Machine-learning estimates, not calculations

Within ML-HSE06, the B_C-Bi_C complex in 3C-SiC is found to have a binding energy with the Fermi level at the conduction band's bottom of 0.65 eV.
Within surrogate HSE06, a single O interstitial and N occupying one O site on neighbouring sites in alpha-quartz SiO2 [P3221] is found to have a pair binding energy for a Fermi level at mid-gap of 1.98 eV.
One Sn atom in place of a host Al atom adjacent to C occupying one N site in wurtzite AlN [P63mc] was studied in ML-HSE06, where its binding energy in the neutral charge state equals 4.42 eV.
Cd at a site normally held by Zr paired with the Ga_Zr substitutional defect at nearest-neighbour distance in monoclinic ZrO2 was studied in ML-HSE06, where its binding energy (Fermi level at the conduction band's bottom) equals -0.11 eV.
Within surrogate HSE06, Re on the Cd sublattice and Si occupying one Cd site side by side in zinc-blende CdTe is found to have a pair binding energy (Re_Cd(+1) + Si_Cd(+2) → Re_Cd–Si_Cd(+3)) of -0.42 eV.
Sr on Hf's site next to W on Hf's site in polar orthorhombic HfO2 was studied in ML-predicted HSE06, where its binding energy when E_F lies at the conduction band's bottom equals -1.16 eV.
A single O vacancy and Cu on the Al sublattice on neighbouring sites in alpha-Al2O3 was studied in estimated HSE06, where its fixed-charge binding energy for Cu_Al(-2) + v_O(+1) → Cu_Al–v_O(-1) equals 2.24 eV.
Substitutional Sn on the Ge site next to substitutional Li on the Ge site in zinc-blende SiGe [F-43m] (an ordered alloy) was studied in surrogate HSE06, where its charge-conserving binding energy for Li_Ge(-2) + Sn_Ge(0) → Li_Ge–Sn_Ge(-2) equals 0.15 eV.
Within surrogate HSE06, an extra Cr atom between lattice sites as a nearest neighbour of Cr at an interstitial site in silicon is found to have a binding energy (positive if they attract) (Cr_i(0) + Cr_i(+1) → Cr_i–Cr_i(+1)) of 0.83 eV.
Within ML-predicted HSE06, a single Mo atom replacing Ga and substitutional Cu on the Ga site on neighbouring sites in zinc-blende GaAs [F-43m] is found to have a fixed-charge binding energy for Cu_Ga(-1) + Mo_Ga(+1) → Cu_Ga–Mo_Ga(0) of 0.82 eV.
Ca on Zn's site next to Si on Ga's site in crystalline InGaZnO4, with Ga and Zn ordered in rows was studied in ML-predicted HSE06, where its complex binding energy for total charge +1 equals 0.14 eV.
A nearest-neighbor pair of Ga at a Ti site and substitutional Be on the Ti sublattice in rutile TiO2 [P42/mnm] was studied in ML-estimated HSE06, where its binding energy (positive if they attract) (Be_Ti(+1) + Ga_Ti(-1) → Be_Ti–Ga_Ti(0)) equals 0.5 eV.
The nearest-neighbour pair of P on the O sublattice and the Ba-on-Ga substitution in beta-Ga2O3 [C2/m] was studied in estimated HSE06, where its binding energy (positive if they attract) (Ba_Ga(-1) + P_O(+1) → Ba_Ga–P_O(0)) equals 0.78 eV.
A nearest-neighbor pair of interstitial N and Cl at an O site in rhombohedral LaAlO3 [R-3c] was studied in estimated HSE06, where its binding energy (positive if they attract) (between neutral defects) equals 2.96 eV.
A H atom at an interstitial site beside an extra, interstitial C atom in zinc-blende InP [F-43m] was studied in ML-estimated HSE06, where its binding energy of the complex formed via C_i(-1) + H_i(+1) + e⁻ → C_i–H_i(-1) equals 1.78 eV.
Within ML-estimated HSE06, interstitial F next to interstitial Li in hexagonal BN is found to have a binding energy, neutral complex from neutral partners of 5.92 eV.
Within ML-HSE06, a single Fe interstitial paired with Cd on the Ga sublattice at nearest-neighbour distance in zinc-blende GaP is found to have a defect-pair binding energy for Cd_Ga(-1) + Fe_i(+1) → Cd_Ga–Fe_i(0) of 0.57 eV.
Ge on the Zr site beside B replacing a Hf atom in HfZrO4 [Pc] (an ordered alloy) was studied in estimated HSE06, where its binding energy for B_Hf(-1) + Ge_Zr(0) → B_Hf–Ge_Zr(-1) equals 0.54 eV.
Fe substituting for Si next to a missing N atom in β-Si3N4 [P63/m] was studied in ML-HSE06, where its binding energy (positive if they attract) (between neutral defects) equals 3.83 eV.
Within estimated HSE06, the C_N-Fe_Si pair in Si2N2O [Cmc21] is found to have a reaction energy gain for C_N(0) + Fe_Si(-1) → C_N–Fe_Si(-1) of 0.22 eV.
Within ML-predicted HSE06, a complex of the Li_La substitutional defect and a single C atom replacing O at nearest-neighbour separation in hexagonal La2O3 is found to have a binding energy (Fermi level at the conduction band's bottom) of -0.57 eV.
Within estimated HSE06, Sn on Ga's site next to a vacancy of As in In0.5Ga0.5As, with In and Ga in alternate (001) planes (the real alloy is mostly random) is found to have a neutral binding energy of 0.51 eV.
A complex of Cd replacing a Ga atom and W substituting for Ga in wurtzite GaN [P63mc] was studied in surrogate HSE06, where its binding energy (positive if they attract) (Cd_Ga(-1) + W_Ga(+1) → Cd_Ga–W_Ga(0)) equals 0.64 eV.
The first-neighbour pair formed by the Mn_i defect and a single Li interstitial in bixbyite In2O3 [Ia-3] was studied in ML-HSE06, where its binding energy, neutral complex from neutral partners equals 0.16 eV.